ML-r²SCAN predicts that ScIr4Al3 [I4/mmm] has a cohesive energy Ec of 6.51 eV/atom.
ML-r²SCAN predicts that Li2RhTi4 [Cmcm] has a cohesive energy Ec of 4.03 eV/atom.
ML-r²SCAN gives Fe2SiO3 [P-31m] a cohesive energy Ec of 5.41 eV/atom.
ML-r²SCAN predicts that ThCo2GeC [P63/mmc] has a cohesive energy Ec of 5.81 eV/atom.
ML-r²SCAN predicts that MgNbRhIr [F-43m] has a cohesive energy Ec of 5.74 eV/atom.
ML-r²SCAN+rVV10 gives Y2GaIr [R3m] a cohesive energy Ec of 5.59 eV/atom.
ML-r²SCAN predicts that C6H3Ag2ClO4S [P21/c] has a cohesive energy Ec of 4.72 eV/atom.
ML-r²SCAN gives CoPdPtRh3 [P2] a cohesive energy Ec of 5.13 eV/atom.
ML-r²SCAN gives Sc2Ga21Pd4N9 [Pmmm] a cohesive energy Ec of 4.06 eV/atom.
ML-r²SCAN gives Ca3InAlN4 [Pna21] a cohesive energy Ec of 4.51 eV/atom.
ML-r²SCAN predicts that PuNp3Se2O4 [Amm2] has a cohesive energy Ec of 6.29 eV/atom.
ML-r²SCAN gives GeO(MoO4) [C2/c] a cohesive energy Ec of 5.27 eV/atom.
ML-r²SCAN gives Zr2Al2Zn3 [C2/m] a cohesive energy Ec of 3.67 eV/atom.
ML-r²SCAN+rVV10 predicts that Cs3ZnTe2Rh [R-3c] has a cohesive energy Ec of 2.77 eV/atom.
ML-r²SCAN predicts that CsSeO3F [P21/c] has a cohesive energy Ec of 3.52 eV/atom.
ML-r²SCAN+rVV10 gives Be5PoO4 [I-4m2] a cohesive energy Ec of 5.49 eV/atom.